ML-DFT-r2SCAN predicts that the (1 1 0) surface of IrRu2O6 (No. 31) has an electron work function of 5.79 eV.
ML-DFT-r2SCAN predicts that the (01-12) surface of Sc2(SO4)3 (R-3c) (from the bulk band edges) has an ionization energy of 8.75 eV.
ML-r2SCAN+rVV10 predicts that Ag2Sc4Ce3Rb6S16 (No. 12) has a hole eff. mass of 1.81 m0.
ML-HSE06 on a learned potential's paths gives Mn migration by the interstitial mechanism in Ra2MnSi2O7 (P-421m) (charge: 2, path: the easiest) a migration barrier Em of 1.11 eV.